Estimated by a model fitted to DFT

Formula  Method  Remark  Result
P63/mmc Zr(0001) on P21/c La2Si2O7(011)  ML-predicted r2SCAN+rVV10  this method failed a lab check: work of separation  work of separation (WoS) 1.33 J m⁻²
film of Fe (110) [Im-3m] on B₆P (0001) [R-3m]  ML-predicted r2SCAN+rVV10  this method failed a lab check: work of separation  work of separation (WoS) 3.95 J m⁻²
film of YB₆ (111) [Pm-3m] on ThP (100) [Fm-3m]  ML-predicted r2SCAN+rVV10  -  work of separation (WoS) 1.46 J m⁻²
film of NbAs (001) [I4₁md] on FeP₂ (010) [Pnnm]  ML-predicted r2SCAN+rVV10  this method failed a lab check: work of separation  work of separation (WoS) 4.11 J m⁻²
Ir (001)/diamond-structured C (001) interface  ML-predicted r2SCAN+rVV10  this method failed its lab check  interfacial cleavage energy 4.08 J m⁻²
film of AlP (110) [F-43m] on ZnIn₂Se₄ (100) [I-4]  ML-predicted r2SCAN+rVV10  -  work of separation (WoS) 0.69 J m⁻²
film of CaZnF₄ (001) [I4₁/a] on SmSF (001) [P4/nmm]  ML-predicted r2SCAN+rVV10  -  work of separation (WoS) 1.15 J m⁻²
film of Li₂CN₂ (101) [I4/mmm] on AgYTe₂ (100) [P-42₁m]  ML-predicted r2SCAN+rVV10  -  work of separation (WoS) 0.29 J m⁻²
film of Ta₂Ni (110) [I4/mcm] on YGa₂ (0001) [P6/mmm]  ML-predicted r2SCAN+rVV10  -  work of separation (WoS) 3.76 J m⁻²
film of Sc₂O₂S (0001) [P6₃/mmc] on CdCN₂ (01-12) [R-3m]  ML-predicted r2SCAN+rVV10  -  work of separation (WoS) 0.62 J m⁻²
I4/mmm In(001) on P4/mmm K2PdCl4(111)  ML-predicted r2SCAN+rVV10  this method failed a lab check: work of separation  work of separation (WoS) 0.46 J m⁻²
film of NbRh₃ (110) [Pm-3m] on CuGaS₂ (101) [I-42d]  ML-predicted r2SCAN+rVV10  this method failed a lab check: work of separation  work of separation (WoS) 2.43 J m⁻²
film of CsF (100) [Fm-3m] on Rb₂PtCl₆ (100) [Fm-3m]  ML-predicted r2SCAN+rVV10  -  work of separation (WoS) 0.24 J m⁻²
film of TlBr (110) [Pm-3m] on PbTiO₃ (100) [P4mm]  ML-predicted r2SCAN+rVV10  -  work of separation (WoS) 0.68 J m⁻²
CuAu (101)/Al-terminated Nb₂AlC (0001) interface  ML-predicted r2SCAN+rVV10  this method has passed no lab check, and failed one on pairs that react  interfacial cleavage energy 3.22 J m⁻²
film of NbTe₄ (111) [P4/mcc] on Pd (111) [Fm-3m]  ML-predicted r2SCAN+rVV10  -  work of separation (WoS) 2.14 J m⁻²
film of TaNi₃ (001) [Pmmn] on Cr (110) [Im-3m]  ML-predicted r2SCAN+rVV10  -  work of separation (WoS) 4.44 J m⁻²
film of CsCl (110) [Pm-3m] on AlInAs₂ (100) [P-4m2] [zincblende (110)]  ML-predicted r2SCAN+rVV10  -  work of separation (WoS) 0.37 J m⁻²
Pa-3 MgSe2(110) on P3121 BeF2(10-11)  ML-predicted r2SCAN+rVV10  -  work of separation (WoS) 1.03 J m⁻²
film of Pd₄Se (100) [P-42₁c] on Ta (110) [Im-3m]  ML-predicted r2SCAN+rVV10  -  work of separation (WoS) 5.06 J m⁻²
Fe (110)/baddeleyite-structured ZrO₂ (111) interface  ML-predicted r2SCAN+rVV10  this method failed a lab check: a work of adhesion's change between two substrates  interfacial cleavage energy 1.51 J m⁻²
film of Ag₂F (10-10) [P-3m1] on TaTe₄ (100) [P4/mcc]  ML-predicted r2SCAN+rVV10  -  work of separation (WoS) 0.76 J m⁻²
Fm-3m SrO(100) on P21/c LaTaO4(001)  ML-predicted r2SCAN+rVV10  -  work of separation (WoS) 1.24 J m⁻²
film of Li (110) [Im-3m] on TiIr₃ (100) [Pm-3m]  ML-predicted r2SCAN+rVV10  -  work of separation (WoS) 3.51 J m⁻²